Estimates for ideal, clean interfaces

{"formula": "B3 AlSb(110) covered by WC-type ZrTe(101̄1)", "xc": "ML-r²SCAN+rVV10", "remark": "this method failed a lab check: work of separation", "work of separation [J m-2]": 1.43}
{"formula": "cubic Rb₂PbCl₆(111) covered by trigonal Sb₂Te(0001)", "xc": "ML-r²SCAN+rVV10", "remark": "this method failed a lab check: work of separation", "work of separation [J m-2]": 0.5}